A fitted model's guesses

crystal	space group	method	result
niobium diarsenide	R-3m, #166	ML-HSE06	predicted band gap 0.0 eV
Ba on BAs(110)	-	ML-r2SCAN	interface energy -1.6 J/m²